According to ML-r2SCAN, the (301) surface of Bi2(CO3)3 in I213 has an ionization potential (IP) of 7.0 eV.

According to ML-r2SCAN with hybrid band edges, amorphous Be2Al2O5 on InGaAs2 (remark: a learned potential made the glass; this method failed a lab check) has a conduction band offset (barrier for electrons) of 3.6 eV.

According to ML-r2SCAN, the dilute limit of Te doping in Cu has a ΔH_sol (elemental solute reference) of 1.3 eV.

According to ML-r2SCAN+rVV10, glassy Ti0.63Al0.37O1.81 (remark: a learned potential made the glass) has a ΔEf of -3.3 eV per atom.